Estimated by a model fitted to DFT

Within ML-r2SCAN+rVV10, fcc Rh(111) grown on cubic GaP(111)B (remark: this method failed a lab check: work of separation) is found to have an interface separation energy of 3.4 J/m^2. Pt(001) on top of tugarinovite-structured MoO<sub>2</sub>(100) was studied in ML-r2SCAN+rVV10 (remark: this method has passed no lab check, and failed one on pairs that react), where its work of interfacial separation per unit area equals 2 J/m^2. Within ML-r2SCAN+rVV10, cubic IrP<sub>3</sub>(100) grown on cubic Ge(100) is found to have an interface separation energy of 2 J/m^2. Within ML-r2SCAN+rVV10, cubic ScSe(100) grown on tetragonal NbPd<sub>3</sub>(001) is found to have an interface separation energy of 2.6 J/m^2. tetragonal MoSi<sub>2</sub>(001) grown on cubic Sr<sub>3</sub>SnO(100) was studied in ML-r2SCAN+rVV10, where its interface separation energy equals 2.1 J/m^2. rutile RuO<sub>2</sub>(110) grown on orthorhombic CaAg(010) was studied in ML-r2SCAN+rVV10, where its interface separation energy equals 3 J/m^2. Within ML-r2SCAN+rVV10, tetragonal TaP(101) grown on orthorhombic LaInO<sub>3</sub>(001) (remark: this method failed a lab check: work of separation) is found to have an interface separation energy of 2.6 J/m^2. Within ML-r2SCAN+rVV10, I4/mcm CoSn2(100) on Pm-3n V3Sb(110) is found to have an interface separation energy of 4.1 J/m^2. orthorhombic SrSn(001) grown on rhombohedral RbNdO<sub>2</sub>(0001) was studied in ML-r2SCAN+rVV10 (remark: this method failed a lab check: work of separation), where its interface separation energy equals 0.3 J/m^2. cubic YbHg(110) grown on rhombohedral Bi<sub>2</sub>Te<sub>2</sub>S(0001) was studied in ML-r2SCAN+rVV10 (remark: this method failed a lab check: work of separation), where its interface separation energy equals 1.1 J/m^2. Within ML-r2SCAN+rVV10, TaN(10-10) [P-62m] grown on rhombohedral InF<sub>3</sub>(11-20) (remark: this method failed a lab check: work of separation) is found to have an interface separation energy of 2.8 J/m^2. CsCl-type HoHg(111) grown on hexagonal Ru(0001) was studied in ML-r2SCAN+rVV10, where its interface separation energy equals 3.4 J/m^2. cubic Cu<sub>3</sub>NbSe<sub>4</sub>(100) grown on chalcopyrite CaGeN<sub>2</sub>(001) was studied in ML-r2SCAN+rVV10, where its interface separation energy equals 1.1 J/m^2. Within ML-r2SCAN+rVV10, Fm-3m K2S(111) on Fdd2 Ag2O3(010) is found to have an interface separation energy of 1.2 J/m^2. R-3m Sb(0001) on I41/a CaMoO4(112) was studied in ML-r2SCAN+rVV10 (remark: this method failed a lab check: work of separation), where its interface separation energy equals 0.3 J/m^2. Fm-3m LiBr(110) on Fm-3m K2SnCl6(110) was studied in ML-r2SCAN+rVV10, where its interface separation energy equals 0.2 J/m^2. orthorhombic BaPd(010) grown on hexagonal Tm(10-11) was studied in ML-r2SCAN+rVV10, where its interface separation energy equals 1.5 J/m^2. cubic ScSb(100) grown on tetragonal Ti<sub>5</sub>Si<sub>4</sub>(001) was studied in ML-r2SCAN+rVV10, where its interface separation energy equals 1.8 J/m^2. Within ML-r2SCAN+rVV10, hexagonal PdTe(10-10) grown on cubic Rb<sub>2</sub>SnCl<sub>6</sub>(110) (remark: this method failed a lab check: work of separation) is found to have an interface separation energy of 0.2 J/m^2. Within ML-r2SCAN+rVV10, α2-Ti<sub>3</sub>Al(10-10) grown on cubic HfO<sub>2</sub>(111) (remark: this method failed a lab check: work of separation) is found to have an interface separation energy of 2.1 J/m^2. tetragonal HfO<sub>2</sub>(001) grown on tetragonal Sr<sub>2</sub>ZnN<sub>2</sub>(001) was studied in ML-r2SCAN+rVV10, where its interface separation energy equals 0.8 J/m^2. rhombohedral Ni<sub>3</sub>C(01-12) grown on cubic TiRu(100) was studied in ML-r2SCAN+rVV10, where its interface separation energy equals 5 J/m^2. Within ML-r2SCAN+rVV10, Cmc21 WP2(111) on Pm-3m TiRu(111) is found to have an interface separation energy of 4 J/m^2. orthorhombic Cu<sub>3</sub>Sn(001) grown on tetragonal KInTe<sub>2</sub>(110) was studied in ML-r2SCAN+rVV10 (remark: this method failed a lab check: work of separation), where its interface separation energy equals 0.8 J/m^2. Within ML-r2SCAN+rVV10, orthorhombic SrSn(001) grown on rock-salt PaN(111) is found to have an interface separation energy of 1.9 J/m^2. tetragonal TiAl(101) grown on orthorhombic MgGeN<sub>2</sub>(010) was studied in ML-r2SCAN+rVV10 (remark: this method failed a lab check: work of separation), where its interface separation energy equals 2.7 J/m^2. I-42m V3S(110) on P6/mmm YCu5(11-21) was studied in ML-r2SCAN+rVV10, where its interface separation energy equals 2.7 J/m^2. trigonal Ag<sub>2</sub>BaS<sub>2</sub>(10-11) grown on olivine-type BeAl<sub>2</sub>O<sub>4</sub>(100) was studied in ML-r2SCAN+rVV10, where its interface separation energy equals 1.3 J/m^2. C49 ZrSi<sub>2</sub>(010) grown on Td-WTe<sub>2</sub>(001) was studied in ML-r2SCAN+rVV10, where its interface separation energy equals 1.3 J/m^2. P-3m1 BaMg2Sb2(0001) on Fm-3m PbS(111) was studied in ML-r2SCAN+rVV10, where its interface separation energy equals 0.6 J/m^2. hexagonal Tm(10-10) grown on orthorhombic Sr<sub>3</sub>GeO(010) was studied in ML-r2SCAN+rVV10 (remark: this method failed a lab check: work of separation), where its interface separation energy equals 1.7 J/m^2. Within ML-r2SCAN+rVV10, fergusonite PrNbO<sub>4</sub>(22-1) grown on cubic Bi<sub>2</sub>Sn<sub>2</sub>O<sub>7</sub>(110) is found to have an interface separation energy of 1.1 J/m^2.